Surrogate-model predictions

## P63/m Ti3Se4(10-10) on Fd-3m Ge(111)
estimated r²SCAN+rVV10 results
remark: this method failed a lab check: work of separation
work per unit area to separate the interface into two free surfaces: 1.39 J/m²